Estimated by a model fitted to DFT

- Fe3Al2Si4(010) on Ca2Si(001): surrogate r²SCAN+rVV10 (remark: this method failed a lab check: work of separation) work of separation 1.8 J m⁻²
- SrHfO3(010) on FeAs2(101): surrogate r²SCAN+rVV10 work of separation 1.3 J m⁻²
- CaTi2O4(001) on Cu(110): surrogate r²SCAN+rVV10 work of separation 1.6 J m⁻²
- TaGe2(10-11) on FeRh(111): surrogate r²SCAN+rVV10 work of separation 3.6 J m⁻²
- Pm-3n Mo3Si(100) on Fddd TiGe2(111): surrogate r²SCAN+rVV10 work of separation 3.7 J m⁻²
- P4/nmm TaMoN(001) on Cmcm TaB(111): surrogate r²SCAN+rVV10 work of separation 2.9 J m⁻²
- TlAgTe(001) on Sb2Te2Se(0001): surrogate r²SCAN+rVV10 work of separation 0.2 J m⁻²
- MgCl2(0001) on MnTe(0001): surrogate r²SCAN+rVV10 work of separation 0.1 J m⁻²
- Ag(111) on CoSi2(110): surrogate r²SCAN+rVV10 work of separation 2.3 J m⁻²
- CoSi2(111) on CoSi(100): surrogate r²SCAN+rVV10 work of separation 3.1 J m⁻²
- Pm-3m NdCd(110) on P4/nmm LiOH(001): surrogate r²SCAN+rVV10 (remark: this method failed a lab check: work of separation) work of separation 0.6 J m⁻²
- CdF2(111) on AgCuS(001): surrogate r²SCAN+rVV10 work of separation 0.8 J m⁻²
- TiGe2(111) on hexagonal C(0001): surrogate r²SCAN+rVV10 work of separation 0.4 J m⁻²
- Pm-3m TmTl(111) on Pm-3m ThRh3(111): surrogate r²SCAN+rVV10 work of separation 3 J m⁻²
- TiSi2(021) [Cmcm] on RbTmS2(10-14): surrogate r²SCAN+rVV10 (remark: this method failed a lab check: work of separation) work of separation 0.7 J m⁻²
- Fm-3m ScB12(110) on C2/c BiVO4(010): surrogate r²SCAN+rVV10 (remark: this method failed a lab check: work of separation) work of separation 2.2 J m⁻²
- PtSn(10-10) on CoSn2(101): surrogate r²SCAN+rVV10 work of separation 1.5 J m⁻²
- Fm-3m Th(100) on I41/a ZrGeO4(001): surrogate r²SCAN+rVV10 (remark: this method failed a lab check: work of separation) work of separation 3.2 J m⁻²
- LiPb(10-11) on HoRh(100): surrogate r²SCAN+rVV10 work of separation 2.8 J m⁻²
- P6/mmm NbB2(0001) on Pm-3m NiAl(110): surrogate r²SCAN+rVV10 work of separation 4.4 J m⁻²
- Cmcm SrSn(111) on Cmcm ScGe(111): surrogate r²SCAN+rVV10 work of separation 1.2 J m⁻²
- V2AlC(0001) on PdAs2(100): surrogate r²SCAN+rVV10 work of separation 3.7 J m⁻²
- Cs2TeCl6(110) on K3AuO(110): surrogate r²SCAN+rVV10 work of separation 0.3 J m⁻²
- Cr5B3(101) on NdCd(100): surrogate r²SCAN+rVV10 work of separation 3.9 J m⁻²
- I4/mcm CoSn2(110) on P63/mmc Sr(10-11): surrogate r²SCAN+rVV10 work of separation 1.9 J m⁻²
- LaBi(100) on WTe2(001): surrogate r²SCAN+rVV10 work of separation 0.5 J m⁻²
- V(100) on ZnSb2O6(100): surrogate r²SCAN+rVV10 (remark: this method failed a lab check: work of separation) work of separation 4.6 J m⁻²
- Ba3MgNb2O9(11-20) on LiAlGe(110): surrogate r²SCAN+rVV10 work of separation 1.2 J m⁻²
- I4/mcm Cr5B3(001) on Fm-3m ScS(100): surrogate r²SCAN+rVV10 work of separation 3.1 J m⁻²
- TiAl(101) on CoSn(20-21): surrogate r²SCAN+rVV10 work of separation 3.2 J m⁻²
- AuSn(0001) on TiSi2(010) [Fddd]: surrogate r²SCAN+rVV10 work of separation 2.3 J m⁻²
- Pm-3m VTc(110) on I4/mmm SrGa4(101): surrogate r²SCAN+rVV10 work of separation 3.4 J m⁻²